Approximate values from a learned model for real and hypothetical materials (not calculations):

| Formula | Method | Remark | Electron barrier [eV] |
|---|---|---|---|
| LaRu$_{2}$(110) (Fd$\bar{3}$m)/Ga$_{2}$AsP(100) (P$\bar{4}$m2) [zincblende (110)] contact | ML-r2SCAN+rVV10 with HSE06 band edges | this method failed a lab check | 1.10 |
| CoAl(100) (Pm$\bar{3}$m)/BaSi$_{2}$O$_{5}$(100) (Pnma) contact | ML-r2SCAN+rVV10 with HSE06 band edges | this method failed a lab check | 1.79 |
| Ir(111) (Fm$\bar{3}$m)/GaSb(110) (F$\bar{4}$3m) contact | ML-r2SCAN+rVV10 with HSE06 band edges | this method failed a lab check | 0.24 |
| P4/mmm FePt(001) on P4/nmm BiOF(001) | ML-r2SCAN+rVV10 with HSE06 band edges | this method failed a lab check | 0.59 |
| Mg(0001) (P6$_{3}$/mmc)/MgSiN$_{2}$(010) (Pna2$_{1}$) contact | ML-r2SCAN+rVV10 with HSE06 band edges | this method failed a lab check | 2.66 |
| P63/mmc Co(0001) on Cc Cu2SiS3(010) | ML-r2SCAN+rVV10 with HSE06 band edges | this method failed a lab check | 1.29 |
| Mo$_{2}$N(101) (I4$_{1}$/amd)/LaCuO$_{2}$(11$\bar{2}$0) (R$\bar{3}$m) contact | ML-r2SCAN+rVV10 with HSE06 band edges | this method failed a lab check | 1.19 |
| Fm-3m Ir(111) on P63/mmc BN(0001) | ML-r2SCAN+rVV10 with HSE06 band edges | this method failed a lab check | 3.63 |
| WN(0001) (P$\bar{6}$m2)/LiCl(100) (Fm$\bar{3}$m) contact | ML-r2SCAN+rVV10 with HSE06 band edges | this method failed a lab check | 3.32 |
| Re(0001) (P6$_{3}$/mmc)/OsP$_{2}$(101) (Pnnm) contact | ML-r2SCAN+rVV10 with HSE06 band edges | this method failed a lab check | 0.61 |
| Ti$_{5}$Te$_{4}$(110) (I4/m)/AlN(10$\bar{1}$0) (P6$_{3}$mc) contact | ML-r2SCAN+rVV10 with HSE06 band edges | this method failed a lab check | 2.55 |
| NbRu(101) (P4/mmm)/RuAs$_{2}$(010) (Pnnm) contact | ML-r2SCAN+rVV10 with HSE06 band edges | this method failed a lab check | -0.04 |